Machine-learning estimates, not calculations

NaMgF3(010)/Bi2GeO5(110) junction by surrogate r²SCAN+rVV10 -> work of separation 0.86 J/m²
Nb5Te4(100)/MoN(11-20) junction by surrogate r²SCAN+rVV10 -> work of separation 1.67 J/m²
TiTc(110)/Sn(100) junction by surrogate r²SCAN+rVV10 -> work of separation 3.29 J/m²
Fm-3m RbI(100) on P2/c InNbO4(110) by surrogate r²SCAN+rVV10 -> work of separation 0.48 J/m²